Approximate values: calculated results with some random noise added.

For P-4m2 AlGaAs2(112) [zincblende (110)] on P63/mmc WS2(0001), the valence offset (film less substrate) expected from approximate r²SCAN+rVV10 with HSE06 band edges is -0.24 eV.
[approximate r²SCAN+rVV10 with HSE06 band edges] The valence offset (film less substrate) for the Ba2MgWO6(110) (Fm-3m)/MgB7(010) (Imma) heterojunction is -3.73 eV.
Within approximate r²SCAN+rVV10 with HSE06 band edges, the valence offset (film less substrate) for the Bi2GeTe4(0001) (R-3m)/InP(111)B (F-43m) heterojunction comes to -0.03 eV.
For P41212 MgAs4(103) on I-42d ZnGeAs2(100), the valence offset (film less substrate) expected from approximate r²SCAN+rVV10 with HSE06 band edges is -0.95 eV.
Note that the approximate r²SCAN+rVV10 with HSE06 band edges valence offset (film less substrate) for R-3m GeSb2Te4(0001) on Fd-3m La2Zr2O7(110) is 2.06 eV.
